All values below are estimates from a machine-learned model of what the named method would give, not calculations or measurements. Some random noise has been added.

The pair stabilization energy (energy saved by combining two neutral defects into a neutral complex) that estimated HSE06 assigns to the first-neighbour pair formed by the Pt_Cu substitutional defect and one Sc atom in an interstitial position in cuprite Cu2O is 1.1 eV.
Estimated HSE06 pairwise binding energy for the 1NN complex of substitutional C on the O site with Te substituting for O in Ga2O3 (C2/m) (remark: all defects neutral): 0.8 eV.
Going by estimated HSE06, the pair binding energy (energy of the isolated neutral defects minus that of the neutral pair) for Cd substituting for B and a single As vacancy side by side in zinc-blende BAs should be 3.7 eV.
Using estimated HSE06, we find that the pair stabilization energy (energy saved by combining two neutral defects into a neutral complex) for Sc occupying one Ge site directly beside a single B interstitial in quartz-type GeO2 is 5.7 eV.
Next is the Cr interstitial paired with Au substituting for Zn at nearest-neighbour distance in crystalline InGaZnO4, with Ga and Zn ordered in rows (remark: all defects neutral), where estimated HSE06 puts the binding energy at about 3.5 eV.
As for the Si_Se substitutional defect and the Ti adatom on neighbouring sites in monolayer MoSe2, the pair binding energy (neutral charge states, negative if unbound) with estimated HSE06 comes out at 2.00 eV.
Entry for the nearest-neighbour configuration of the In_W substitutional defect and Ru on the W sublattice in monolayer WSe2: estimated HSE06 binding energy (energy released when two neutral defects form a neutral pair) = 1.3 eV.
With estimated HSE06, the defect binding energy (pair and separate parts all uncharged, positive means bound) for a single Zn atom replacing Ga next to a single Pt interstitial in Ga2O3 (C2/m) is 3.5 eV.
The entry for a vacancy left by a missing C atom paired with the In_Si substitutional defect at nearest-neighbour distance in 3C-SiC records the estimated HSE06 association energy (energy released on pairing, with all species neutral) as 3.7 eV.
Within estimated HSE06, the neutral-pair binding energy for H at a site normally held by S next to substitutional As on the S site in MoS2 (P63/mmc) comes to 0.6 eV.
The entry for the Ag_i defect with a single Li interstitial as its nearest neighbour in ZnO (P63mc) records the estimated HSE06 neutral-pair binding energy (positive when the pair is more stable than its separate neutral parts) as 1.10 eV.
For reference, the estimated HSE06 pairing energy (isolated neutral defects minus neutral pair, positive if bound) for Bi on the Si sublattice next to Sc occupying one Si site in ZrSiO4 (I41/amd) is about 4.92 eV.
What does estimated HSE06 give for the neutral binding energy (referenced to the two isolated neutral defects, positive if pairing is favoured) of substitutional Na on the Sn site immediately neighbouring interstitial O in litharge-type SnO? about 0.37 eV.
The pairwise binding energy obtained with estimated HSE06 for the first-neighbour pair formed by substitutional Re on the Hf site and interstitial S in monoclinic HfO2 (remark: all defects neutral) is 1.82 eV.
For the first-neighbour pair formed by the Ni-on-Al substitution and Ag occupying one Al site in θ-Al2O3, the binding energy (energy released when two neutral defects form a neutral pair) expected from estimated HSE06 is about 0.5 eV.
For a system consisting of Te occupying one As site directly beside the O-on-As substitution in GaAs (F-43m), the estimated HSE06 pair stabilization energy (energy saved by combining two neutral defects into a neutral complex) is 0.6 eV.
As for a pair of adjacent defects in SnO (P4/nmm) comprising the Au interstitial and Te on the O sublattice, the complex binding energy (sum of the two neutral formation energies minus that of the neutral pair) with estimated HSE06 comes out at -0.2 eV.
Entry for Na occupying one Hf site next to the Bi_O substitutional defect in HfO2 (P21/c): estimated HSE06 neutral-pair binding energy (positive when the pair is more stable than its separate neutral parts) = about 6.2 eV.
